Surrogate-model predictions

Pm-3m TmIn3(100) on Fd-3m YNi2(100) was studied in ML-predicted r²SCAN+rVV10, where its work of separation equals 2.81 J/m².

Within ML-predicted r²SCAN+rVV10, 1T-PtTe₂ (0001) deposited on rhombohedral RbYS₂ (0001) (remark: this method failed a lab check: work of separation) is found to have a work of separation of 0.27 J/m².

Within ML-predicted r²SCAN+rVV10, tetragonal Ta₃B₂ (100) deposited on cubic Nb₃Al₂C (100) is found to have a work of separation of 4.79 J/m².

P63/mmc Tm(0001) on Fd-3m ZrW2(111) was studied in ML-predicted r²SCAN+rVV10, where its work of separation equals 3.91 J/m².

Within ML-predicted r²SCAN+rVV10, cubic CdTe (110) deposited on orthorhombic Ba₂ZnAs₂ (010) is found to have a work of separation of 0.49 J/m².

Within ML-predicted r²SCAN+rVV10, hexagonal TaB₂ (0001) deposited on orthorhombic Pd₃B (001) is found to have a work of separation of 4.38 J/m².

Within ML-predicted r²SCAN+rVV10, hexagonal Nb₃Te₄ (101̄0) deposited on face-centered cubic Ag (100) is found to have a work of separation of 1.31 J/m².

Pm-3m HoRh(100) on P21/c Pd7Se2(001) was studied in ML-predicted r²SCAN+rVV10, where its work of separation equals 3.62 J/m².

trigonal HfSe₂ (0001) deposited on rhombohedral B (101̄1) was studied in ML-predicted r²SCAN+rVV10, where its work of separation equals 1.1 J/m².

Imm2 Cu2GeTe3(121) on Fd-3m ZnAl2O4(111) was studied in ML-predicted r²SCAN+rVV10 (remark: this method failed a lab check: work of separation), where its work of separation equals 1.4 J/m².

R-3m KHoS2(0001) on F-43m InP(111)A was studied in ML-predicted r²SCAN+rVV10, where its work of separation equals 0.48 J/m².

Within ML-predicted r²SCAN+rVV10, orthorhombic SrSn (010) deposited on tetragonal Na₂HgO₂ (001) (remark: this method failed a lab check: work of separation) is found to have a work of separation of 0.7 J/m².